Estimated by a model fitted to DFT

Formula  Symmetry  System  Method  Result
α-Al2O3  R-3c  C at an Al site paired with a Fe_Al substitution  ML-HSE06  energy lowering upon pairing, C_Al(+1) + Fe_Al(+1) → C_Al–Fe_Al(+2) 0.58 eV
monoclinic HfO2  -  interstitial H next to interstitial K  ML-predicted HSE06  neutral-state association energy 3.44 eV
wurtzite GaN  -  first-neighbour pair formed by Be at an interstitial site and the V_N defect  ML-HSE06  charge-conserving binding energy for v_N(-1) + Be_i(+2) → v_N–Be_i(+1) 2.68 eV
wurtzite aluminum nitride  -  complex of a vanadium interstitial defect and an Y-on-Al substitution  surrogate HSE06  binding energy E$_b$ for (Y$_{\mathrm{Al}}$-vanadium$_{\mathrm{i}}$)$^{2+}$ from Y$_{\mathrm{Al}}^{0}$ + vanadium$_{\mathrm{i}}^{2+}$ (energy cost of separating the pair) 0.35 eV
zinc-blende GaAs  F-43m  Mo_Ga substitution paired with an extra, interstitial manganese atom  ML-HSE06  E_B (neutral) 0.85 eV
4H-SiC  -  chromium replacing a carbon atom next to indium on the carbon site  surrogate HSE06  binding energy (positive if they attract) (between neutral defects) 0.98 eV
monoclinic ZrO2  -  C atom occupying an O site next to a Mo_Zr substitution  ML-predicted HSE06  binding energy (positive if they attract) (between neutral defects) 2.68 eV
beta-Ga2O3  C2/m  Sc at a site normally held by Ga directly beside a single S atom replacing O  ML-HSE06  binding energy (positive if they attract) (S_O(+4) + Sc_Ga(0) → S_O–Sc_Ga(+4)) -0.03 eV
zinc-blende GaSb  -  complex of one Si atom in place of a host Sb atom and an extra Na atom between lattice sites at nearest-neighbour separation  estimated HSE06  pair binding energy (Si_Sb(-1) + Na_i(+1) → Si_Sb–Na_i(0)) 0.25 eV
zinc-blende SiGe  -  Zn_Si substitution beside Co on the Ge site, an ordered alloy  ML-HSE06  binding energy (positive if they attract) (Co_Ge(0) + Zn_Si(-1) → Co_Ge–Zn_Si(-1)) 1.01 eV
A-type La2O3  -  Nb on La's site next to interstitial C  ML-estimated HSE06  binding energy associated with Nb_La(-2) + C_i(-2) → Nb_La–C_i(-4) 0.98 eV
alpha-quartz SiO2  -  Ca_Si substitutional defect immediately neighbouring the Y_Si substitutional defect  estimated HSE06  energy lowering upon pairing, Ca_Si(0) + Y_Si(-1) → Ca_Si–Y_Si(-1) 1.84 eV
β-Si3N4  -  Be substituting for Si next to substitutional C on the Si site  surrogate HSE06  binding energy, neutral complex from neutral partners 1.43 eV
bixbyite In2O3  -  interstitial Cu directly beside F at an interstitial site  estimated HSE06  defect-pair binding energy for Cu_i(+2) + F_i(0) → Cu_i–F_i(+2) 0.64 eV
zinc-blende ZnS  -  C on Zn's site next to Mn on Zn's site  ML-predicted HSE06  binding energy of the pair in charge state +2 0.25 eV
bulk 2H-MoS2  -  one Sc atom in place of a host Mo atom as a nearest neighbour of the Si-on-S substitution  ML-predicted HSE06  binding energy for E_F pinned at the conduction band's bottom -0.72 eV
HfSiO4  I41/amd  vacant oxygen site next to interstitial copper  ML-predicted HSE06  pair binding energy at total charge +1 1.72 eV
Hf0.5Zr0.5O2 in hafnia's polar orthorhombic form, with Hf and Zr in alternate (001) planes  -  P on Zr's site next to W on Zr's site  estimated HSE06  binding energy (attraction positive) for P_Zr(+1) + W_Zr(+1) → P_Zr–W_Zr(+2) 0.34 eV
cubic BN  -  nearest-neighbor pair of a copper interstitial and a Ga_B substitution  surrogate HSE06  binding energy with pair and constituents neutral 0.76 eV
zinc-blende BAs  -  magnesium substituting for boron next to oxygen in place of one arsenic atom  ML-predicted HSE06  energy released by the reaction Mg_B(-1) + O_As(+1) → Mg_B–O_As(0) 2.4 eV
periclase (MgO)  -  complex of sodium at a magnesium site and a beryllium interstitial  ML-estimated HSE06  stabilization energy of the pair in Na_Mg(-1) + Be_i(0) → Na_Mg–Be_i(-1) 0.22 eV
germanium  -  vacant Ge site beside Zn replacing a Ge atom  estimated HSE06  binding energy of the pair in charge state -3 0.52 eV
C  Fd-3m  extra Na atom between lattice sites adjacent to Mg occupying one C site  ML-HSE06  binding energy (positive if they attract) (Mg_C(-1) + Na_i(+1) → Mg_C–Na_i(0)) 2.76 eV
zinc-blende GaP  F-43m  interstitial Mn next to interstitial Mn  surrogate HSE06  binding energy for all-neutral constituents 0.77 eV